Rough figures, taken from calculations and perturbed at random

- α-Al$_{2}$O$_{3}$, carbon replacing oxygen (CO): approximate HSE06 (0/-) thermodynamic transition level below the conduction band edge 4.29 eV
- beta-Si$_{3}$N$_{4}$, complex formed by aluminum replacing silicon and titanium replacing silicon (AlSi–TiSi): approximate HSE06 (0/-) thermodynamic transition level below the conduction band edge 5.37 eV
- beta-Ga$_{2}$O$_{3}$ (C2/m), complex formed by magnesium replacing gallium and magnesium replacing gallium (MgGa–MgGa): approximate HSE06 (+/0) thermodynamic transition level below the conduction band edge 3.59 eV
- monoclinic ZrO$_{2}$, complex formed by fluorine replacing oxygen and gallium replacing zirconium (FO–GaZr): approximate HSE06 (remark: the host may rearrange around F_O–Ga_Zr(+2)) (2+/+) thermodynamic transition level below the conduction band edge 5.04 eV
- wurtzite BeO, complex formed by boron replacing beryllium and boron replacing beryllium (BBe–BBe): approximate HSE06 (remark: the host may rearrange around B_Be–B_Be(-4); B_Be–B_Be(-4) may not be converged) (2-/4-) thermodynamic transition level below the conduction band edge 1.81 eV
- 4H-SiC, complex formed by aluminum replacing silicon and boron replacing carbon (AlSi–BC): approximate HSE06 (0/-) thermodynamic transition level below the conduction band edge 2.94 eV
- wurtzite GaN, nitrogen self-interstitial (N$_{i}$): approximate HSE06 (+/0) thermodynamic transition level below the conduction band edge 1.22 eV
- alpha-quartz SiO$_{2}$ (P3$_{2}$21), complex formed by magnesium replacing silicon and nitrogen replacing oxygen (MgSi–NO): approximate HSE06 (remark: Mg_Si–N_O can rearrange into a lower defect) (-/2-) thermodynamic transition level below the conduction band edge 3.5 eV
- A-La$_{2}$O$_{3}$, complex formed by aluminum replacing lanthanum and hydrogen at an interstitial site (Al$_{La}$–H$_{i}$): approximate HSE06 (+/-) thermodynamic transition level below the conduction band edge 2.17 eV
- Cu2O (Pn-3m), Mg on Cu's site next to a vacancy of O: approximate HSE06 (remark: Mg_Cu–v_O(0) has rearranged away from the named sites) (0/-) thermodynamic transition level below the conduction band edge 0.19 eV
- cubic Sc$_{2}$O$_{3}$ (Ia$\bar{3}$), complex formed by magnesium replacing scandium and silicon replacing scandium (MgSc–SiSc): approximate HSE06 (0/2-) thermodynamic transition level below the conduction band edge 0.87 eV